According to ML-r2SCAN+rVV10, monolayer phosphorene on Co(0001) has a unrelaxed work of separation of 3.27 J/m².
At the ML-r2SCAN+rVV10 level, monolayer PtTe2 on ZrTe2 shows a unrelaxed work of separation of 0.26 J/m².
According to ML-r2SCAN+rVV10, ML h-BN/Pt$_3$Sn(111) has a unrelaxed work of separation of 0.42 J/m².
According to ML-r2SCAN+rVV10, ML ZrSe$_2$/Mg(10-10) has a unrelaxed work of separation of 0.80 J/m².
According to ML-r2SCAN+rVV10, monolayer BiOCl on Tl(10-10) has a unrelaxed work of separation of 0.30 J/m².
At the ML-r2SCAN+rVV10 level, ML h-BN/Mo(111) shows a unrelaxed work of separation of 0.52 J/m².
At the ML-r2SCAN+rVV10 level, ML Bi$_2$Te$_3$/Hf(0001) shows a unrelaxed work of separation of 3.29 J/m².
At the ML-r2SCAN+rVV10 level, ML ZrSe$_2$/In(001) shows a unrelaxed work of separation of 0.50 J/m².
According to ML-r2SCAN+rVV10, ML Bi$_2$Te$_3$/HfSiS has a unrelaxed work of separation of 0.30 J/m².
According to ML-r2SCAN+rVV10, monolayer Sb2Te3 on W(111) has a unrelaxed work of separation of 3.77 J/m².
According to ML-r2SCAN+rVV10, monolayer PtS2 on Ni(100) has a unrelaxed work of separation of 2.09 J/m².
According to ML-r2SCAN+rVV10, ML ZrS$_3$/Cd(0001) has a unrelaxed work of separation of 0.46 J/m².
According to ML-r2SCAN+rVV10, ML MoSSe (S side down)/Y(0001) has a unrelaxed work of separation of 2.52 J/m².
At the ML-r2SCAN+rVV10 level, ML MoSSe (Se side down)/HfSiS shows a unrelaxed work of separation of 0.30 J/m².
At the ML-r2SCAN+rVV10 level, ML BiOCl/Mo(110) shows a unrelaxed work of separation of 0.89 J/m².
According to ML-r2SCAN+rVV10, ML PbI$_2$/Zn(10-10) has a unrelaxed work of separation of 0.25 J/m².